Estimated by a model fitted to DFT

We ran estimated r2SCAN+rVV10 on TmIn3(100) (Pm-3m) on a TiGa3(101) (I4/mmm) substrate and found that its work of separation is 2.2 J/m².
When TmIn3(111) (Pm-3m) on a ZrW2(111) (Fd-3m) substrate is calculated with estimated r2SCAN+rVV10, the work of separation is 3.7 J/m².
When Fm-3m MgO(100) on R-3m SrNiF6(11-20) is calculated with estimated r2SCAN+rVV10, the work of separation is 1 J/m².
When Cu3Au(100) (Pm-3m) on a B6As(10-11) (R-3m) substrate is calculated with estimated r2SCAN+rVV10 (remark: this method failed a lab check: work of separation), the work of separation is 3.2 J/m².
When I4/m Ta4N5(001) on I4/m Ti4O5(001) is calculated with estimated r2SCAN+rVV10, the work of separation is 3.5 J/m².